Surrogate-model predictions

[surrogate HSE06] rhombohedral LaAlO3 [R-3c], F_O-Sn_Al pair (remark: shallow levels aren't counted): ε(0/-1) above the valence band maximum = 5.3 eV
[ML-predicted HSE06] α-quartz SiO2, nearest-neighbour pair of the Ca_Si substitutional defect and B on the Si sublattice (remark: shallow levels aren't counted): 0/-1 level relative to the VBM = 2.61 eV